Formula & Symmetry & Case & Theory & Remark & Result \\
\hline
Cs$_2$PbGe & No. 120 & - & ML-r2SCAN meta-GGA & - & estimated VBM–CBM gap 1.1 eV \\
MgGeTeO$_6$ & No. 149 & - & ML-r2SCAN, quasi-harmonic to first order & - & r²SCAN orientation-averaged coefficient of linear thermal expansion at room temperature 8 ×10⁻⁶ K⁻¹ \\
HfPt$_6$Cu$_5$ & No. 65 & - & ML-HSE06 hybrid DFT & - & estimated VBM–CBM gap 0.0 eV \\
Rb$_2$CO$_3$ (rubidium carbonate) & No. 15 & Rb$_{i}$ defect & ML-r2SCAN with HSE06 band edges & further charges may be stable & (0/+1) level relative to the valence band maximum 4.7 eV \\
La$_3$Au$_{14}$Pb$_2$ (001) surface & No. 139 & - & an ML model of the study of adsorption in HSE06 (starting from r2SCAN's structures) & - & O adsorption energy (HSE06) 1.8 eV \\
Sc$_5$S$_2$ (31$\bar{1}$) surface & No. 15 & - & ML-RPBE & - & surface energy per unit area 0.9 J m⁻² \\
Mg2GeS4 & Pnma & Co on Ge's site & an ML model of the study of a defect (r2SCAN, against HSE06's band edges) & further charges may be stable & defect formation energy E$_f$ (E$_F$ at midgap, most favorable chemical potentials) 1.4 eV \\
Y0.5Bi0.5Ga0.25Lu0.75O3/PbTiO3 on Sr0.5Ba0.5Zr0.25Ti0.75O3(001) & - & - & an ML model of a dielectric-dependent hybrid with spin–orbit coupling & this method failed a lab check & VBO (first layer relative to the second layer) 0.0 eV \\
AsPO$_5$ & No. 15 & - & ML-r2SCAN meta-GGA & - & formation energy from the elements -1.7 eV atom⁻¹ \\
AgIn2AsSe2 & Cm & - & ML-r2SCAN+rVV10 & without LO-TO splitting & ω$_{max}$(Γ) 231 cm⁻¹ \\
hafnium silicate (101) (zircon type) with a rhenium (0001) overlayer & - & - & ML-r2SCAN+rVV10 with HSE06 band edges & - & electron injection barrier 3.5 eV \\
NbRh4Al5 & P4/mmm & (100) surface & ML-r2SCAN meta-GGA & - & surface energy per unit area 2.5 J m⁻² \\
MoS$_3$ (molybdenum trisulphide) & No. 129 & (001) facet & ML-r2SCAN meta-GGA & - & valence band maximum below the vacuum level 5.1 eV \\
monolayer α-In2Se3 (tetrahedral In down) on TaSe2 & - & - & ML-r2SCAN+rVV10 & - & ideal work of separation (unrelaxed) 0.2 J m⁻² \\
ErRh2Ge2 & I4/mmm & - & ML-r2SCAN meta-GGA & - & K$_0$ 149 GPa \\
Ca4BeAl2ZnP2O14 & P-1 & - & ML-HSE06 hybrid DFT & - & optical permittivity ε$_{opt}$ 2.8 \\